## film of TiAl (101) [P4/mmm] on BaS3 (001) [P-421m]
ML-r²SCAN+rVV10 with HSE06 band edges results
remark: this method failed a lab check
n-type Schottky barrier: 0.70 eV